# Output of a DFT surrogate for materials that may not exist (not first-principles results)

ML-r²SCAN+U run on tetragonal Ca₄SrScOs₂O₁₂ (P4, tetragonal) finished: G-modulus = 75 GPa
ML-r²SCAN+rVV10 with HSE06 band edges run on cubic ErNiSb (110) on cubic InP (111)A, fit 3 (remark: 4f levels left out) finished: valence-band offset (ErNiSb minus InP) = 0.9 eV